* Hf2ZrNi4Sb4 in I-42m: ML-r²SCAN + SOC linear-in-k valence-band spin-splitting parameter 0.1514 eV Å
* Cs2K3Rb15Se6S4 in C2221, no. 20: ML-r²SCAN + SOC linear-in-k valence-band spin-splitting parameter 0.0673 eV Å
* NaCs2Al3F12 in Pm: ML-r²SCAN + SOC linear-in-k valence-band spin-splitting parameter 0.0782 eV Å
* KSeO2F in P21/m, no. 11: ML-r²SCAN + SOC linear-in-k valence-band spin-splitting parameter 0.0000 eV Å
* SrZnTi2O6 in C2/c, no. 15: ML-r²SCAN + SOC linear-in-k valence-band spin-splitting parameter 0.0000 eV Å
* Ag3Bi2AlSe6 in C2: ML-r²SCAN + SOC linear-in-k valence-band spin-splitting parameter 0.4474 eV Å
* GdAgOTe in P4/nmm: ML-r²SCAN + SOC linear-in-k valence-band spin-splitting parameter 0.0000 eV Å
* BeBr2 in Pnnm, no. 58: ML-r²SCAN + SOC linear-in-k valence-band spin-splitting parameter 0.0000 eV Å
* Cs2K2TeS5 in P42/mnm, no. 136: ML-r²SCAN + SOC linear-in-k valence-band spin-splitting parameter 0.0000 eV Å
* Ga4Hg11As2P2Br16 in P-42m, no. 111: ML-r²SCAN + SOC linear-in-k valence-band spin-splitting parameter 0.1561 eV Å
* Ba2AcNbO6 in R-3, no. 148: ML-r²SCAN + SOC linear-in-k valence-band spin-splitting parameter 0.0000 eV Å
* Sc6Ti3Fe2Pb3F30 in P312, no. 149: ML-r²SCAN + SOC linear-in-k valence-band spin-splitting parameter 0.0718 eV Å
* C19H16ClNS in P-1, no. 2: ML-r²SCAN + SOC linear-in-k valence-band spin-splitting parameter 0.0000 eV Å
* PbB2O4 in P21/c, no. 14: ML-r²SCAN + SOC linear-in-k valence-band spin-splitting parameter 0.0000 eV Å
* BaZrSb2O6 in P-3m1, no. 164: ML-r²SCAN + SOC linear-in-k valence-band spin-splitting parameter 0.0000 eV Å
* Na2Ta2Sn4SCl18 in C2/c, no. 15: ML-r²SCAN + SOC linear-in-k valence-band spin-splitting parameter 0.0000 eV Å
* K3Ag2YO4 in Pbca, no. 61: ML-r²SCAN + SOC linear-in-k valence-band spin-splitting parameter 0.0000 eV Å
* CsSb(TeO4)2 in R-3, no. 148: ML-r²SCAN + SOC linear-in-k valence-band spin-splitting parameter 0.0000 eV Å
* W(NO3)2 in P21/c, no. 14: ML-r²SCAN + SOC linear-in-k valence-band spin-splitting parameter 0.0000 eV Å
* K3Li3CdBr8 in R-3m: ML-r²SCAN + SOC linear-in-k valence-band spin-splitting parameter 0.0000 eV Å
* BaAgFTe2 in P63/mmc: ML-r²SCAN + SOC linear-in-k valence-band spin-splitting parameter 0.0000 eV Å
* CuC2N2H10Cl4 in R3m, no. 160: ML-r²SCAN + SOC linear-in-k valence-band spin-splitting parameter 0.0935 eV Å
* Rb2BiCl3F2 in P-1, no. 2: ML-r²SCAN + SOC linear-in-k valence-band spin-splitting parameter 0.0000 eV Å
* ScGa3O6 in Cm, no. 8: ML-r²SCAN + SOC linear-in-k valence-band spin-splitting parameter 0.0700 eV Å